Approximate values from a learned model for known or invented materials.

With ML-r²SCAN+rVV10, we obtain for Ga6GePt2I8F16 (C2/m) a hole eff. mass of 1.96 mₑ.

With ML-r²SCAN, we obtain for orthorhombic Zr3MoN6 (Cmc2_1) a hole eff. mass of 1.45 mₑ.

With ML-r²SCAN, we obtain for orthorhombic KTa5O13 (Pbcm) a hole eff. mass of 5.6 mₑ.

With ML-r²SCAN, we obtain for triclinic Ga2RuO7 (P-1) a hole eff. mass of 4.4 mₑ.

Calculations on orthorhombic Sr2InAlS5 (Pmn2_1) with ML-r²SCAN yield a hole eff. mass of 2.17 mₑ.

Calculations on monoclinic NH5TeSe2O7 (P2_1/m) with ML-r²SCAN+U yield a hole eff. mass of 4.0 mₑ.

Calculations on tetragonal Li2LaInSe4 (I-42m) with ML-r²SCAN yield a hole eff. mass of 0.67 mₑ.

With ML-r²SCAN, we obtain for monoclinic Ag3Sc(PO4)4 (Pm) a hole eff. mass of 2.48 mₑ.

Calculations on monoclinic Rb2LiSbS4 (P2_1/c) with ML-r²SCAN+rVV10 yield a hole eff. mass of 2.71 mₑ.

With ML-r²SCAN, we obtain for BaYb2Mo4O16 (C2/c) a hole eff. mass of 14.7 mₑ.

Calculations on rhombohedral Na2TaPoBrO5 (R-3) with ML-r²SCAN yield a hole eff. mass of 2.99 mₑ.

Calculations on monoclinic K(NH3)2I (C2/c) with ML-r²SCAN+rVV10 yield a hole eff. mass of 3.8 mₑ.

Calculations on monoclinic Li2BaGeTeSe3 (Cm) with ML-r²SCAN+rVV10 yield a hole eff. mass of 0.68 mₑ.

Calculations on rhombohedral Pr2CCl2 (R-3m) with ML-r²SCAN+rVV10 yield a hole eff. mass of 2.80 mₑ.

Calculations on monoclinic SrPtAlO6 (Cc) with ML-r²SCAN yield a hole eff. mass of 5.9 mₑ.

With ML-r²SCAN+rVV10, we obtain for triclinic C20H22Mo2Co2O8 (P-1) a hole eff. mass of 20.7 mₑ.

Calculations on YGaOSe2 (P2) with ML-r²SCAN yield a hole eff. mass of 0.87 mₑ.

Calculations on orthorhombic Th3FeNi2O9 (Pna2_1) with ML-r²SCAN+U yield a hole eff. mass of 12.2 mₑ.

With ML-r²SCAN+rVV10, we obtain for orthorhombic Cs3Na2I5 (Immm) a hole eff. mass of 2.35 mₑ.

With ML-r²SCAN, we obtain for monoclinic CuPdVO6 (P2_1/m) a hole eff. mass of 3.04 mₑ.

With ML-r²SCAN+rVV10, we obtain for trigonal Ag2SnF6 (P-31m) a hole eff. mass of 7.7 mₑ.

With ML-r²SCAN+U, we obtain for Na2MoMnO4 (P2/m) a hole eff. mass of 2.83 mₑ.

With ML-r²SCAN, we obtain for rhombohedral RbTlTiF6 (R-3) a hole eff. mass of 3.03 mₑ.

With ML-r²SCAN, we obtain for monoclinic Mg3CdH5 (C2) a hole eff. mass of 0.66 mₑ.

With ML-r²SCAN, we obtain for Ag4ZnSi2S7 (Cc) a hole eff. mass of 1.70 mₑ.

With ML-r²SCAN+rVV10, we obtain for Rb3AlP2 (Ibam) a hole eff. mass of 1.37 mₑ.

With ML-r²SCAN, we obtain for orthorhombic Mn2CuBi6O12 (Cmcm) a hole eff. mass of 6.5 mₑ.

With ML-r²SCAN, we obtain for rhombohedral NaAgCl2 (R-3c) a hole eff. mass of 2.36 mₑ.

Calculations on tetragonal In6SnSe6S4 (P4/ncc) with ML-r²SCAN+rVV10 yield a hole eff. mass of 2.38 mₑ.

With ML-r²SCAN+rVV10, without spin-orbit coupling, averaged at 300 K, over all directions, we obtain for monoclinic K3Cu4AsO8 (C2/m) an average effective mass of holes of 5.4 mₑ.

With ML-r²SCAN+rVV10, we obtain for triclinic C12H12NaN2O2S (P-1) a hole eff. mass of 10.2 mₑ.

With ML-r²SCAN, we obtain for NaSr3Li2Fe2BO9 (Pca21) a hole eff. mass of 9.8 mₑ.